Surrogate-model predictions

PtAl (110) [P213] covered by Ag (111) [Fm-3m] was studied in estimated r2SCAN+rVV10, where its ideal work of separation (W_sep) equals 2.25 J/m^2. Within estimated r2SCAN+rVV10, Si3Ge (110) [P-4m2] [diamond structure (100)] covered by LiH (100) [Fm-3m] is found to have an ideal work of separation (W_sep) of 0.82 J/m^2. LiO (10-12) [P63/mmc] covered by La (111) [Fm-3m] was studied in estimated r2SCAN+rVV10 (remark: this method failed a lab check: work of separation), where its ideal work of separation (W_sep) equals 7.99 J/m^2. Within estimated r2SCAN+rVV10, CuNbO3 (110) [C2/m] covered by TeO2 (101) [P41212] is found to have an ideal work of separation (W_sep) of 0.66 J/m^2.